Estimated by a model fitted to DFT

Task: estimate the surrogate r2SCAN+rVV10 result for the quartz-type GeO2 (0001)/W (110) interface (remark: this method failed a lab check: a work of adhesion's change between two substrates).
Answer: W_sep 0.7 J m⁻²

Task: estimate the surrogate r2SCAN+rVV10 result for P21/c MoO2(010) on C2/m NbTe2(20-1).
Answer: W_sep 0.3 J m⁻²

Task: estimate the surrogate r2SCAN+rVV10 result for PbS (100) covered by YCu5 (0001) (remark: this method failed a lab check: work of separation).
Answer: W_sep 1.9 J m⁻²

Task: estimate the surrogate r2SCAN+rVV10 result for InTe (100) covered by Nb3Sn (110).
Answer: W_sep 2.6 J m⁻²

Task: estimate the surrogate r2SCAN+rVV10 result for ZnTe (110) covered by V2B3 (010) (remark: this method failed a lab check: work of separation).
Answer: W_sep 2.1 J m⁻²

Q: What does surrogate r2SCAN+rVV10 give for InTe (110) covered by Zr (10-11)?
A: The W_sep is 2.4 J m⁻².

Task: estimate the surrogate r2SCAN+rVV10 result for HfSe3 (001) covered by perovskite CaSnO3 (010).
Answer: W_sep 0.4 J m⁻²

Q: What does surrogate r2SCAN+rVV10 give for Zr3Ge (100) covered by ThTe (110)?
A: The W_sep is 2.4 J m⁻².

Q: What does surrogate r2SCAN+rVV10 give for WN (0001) covered by ScAl3 (111)?
A: The W_sep is 5.2 J m⁻².

Q: What does surrogate r2SCAN+rVV10 give for PtSn2 (110) covered by LiPd (0001)?
A: The W_sep is 2.1 J m⁻².

Task: estimate the surrogate r2SCAN+rVV10 result for Cmcm DyCl3(021) on R-3m NaLuS2(0001).
Answer: W_sep 0.4 J m⁻²

Q: What does surrogate r2SCAN+rVV10 give for Ta2GaC (0001) covered by PtGe2 (101)?
A: The W_sep is 3.9 J m⁻².

Task: estimate the surrogate r2SCAN+rVV10 result for Y2C3 (110) covered by HfH2 (101).
Answer: W_sep 1.7 J m⁻²

Task: estimate the surrogate r2SCAN+rVV10 result for the Hf-terminated SrHfO3 (010)/Pt (111) interface (remark: this method failed a lab check: a work of adhesion's change between two substrates).
Answer: W_sep 1.5 J m⁻²

Q: What does surrogate r2SCAN+rVV10 give for I41/amd Sn(100) on P6/mmm NdGa2(0001)?
A: The W_sep is 2.1 J m⁻².

Task: estimate the surrogate r2SCAN+rVV10 result for Fm-3m LaBi(100) on Pm-3m YZn(110).
Answer: W_sep 1.4 J m⁻²